Predictions of a model fitted to DFT for possibly hypothetical materials (not first-principles results)

We ran ML-r2SCAN+rVV10 on a Ca4Bi2O(001)/Bi2In4S9(100) junction (remark: this method failed a lab check) and found that its work of separation is 0.52 J/m².
When BaY2Te4 (space group Pnma) is calculated with ML-r2SCAN and r2SCAN+rVV10, the electronic permittivity is 7.46.